Estimates, from a fitted model

Columns: ML-estimated band gap [eV]; ML-estimated atomic volume [Å³]; ML-estimated Young modulus [GPa]; ML-estimated formation enthalpy [eV/atom]
Sn₀.₉₅Ge₀.₀₅S is 1.14 24 46.4 -0.51
K2.97Rb0.03NaSn3Se8 is 2.19 31 23.8 -0.9
Cu₃S₂BrI is 1.56 22 39.7 -0.32
Li₂Mo₀.₀₅Ru₀.₉₅O₃ is 0.30 8.9 139 -1.8
K₂GeSe₃ is 2.28 31 21.1 -1.0
Mg₄CsP₃ is 1.98 25 57 -0.8
La2CoPO6 is 2.49 12.2 155 -3.1
Ga₂SrAs₂ is 0.74 24 93 -0.76
Li₄.₉₉ZrK₀.₀₁As₃ is 1.06 17.4 84 -0.9
Sn₅Te₄Se (R3m) is 0.31 31 54 -0.34
BaS₀.₈Se₀.₂ is 3.53 33 65 -2.4
Sc₂Cu₂Ba₃N₅S₂ is 1.15 17.3 113 -1.2
ZnSn₀.₇Ag₂Si₀.₃S₄ is 2.24 22 53 -0.52
Cs6PSe5I is 2.55 42 15.6 -1.3
Y₈S₁.₃Te₁₃.₇ is 0.57 28 77 -1.5
PtRb₂CaSe₄ is 1.48 28 40.8 -1.2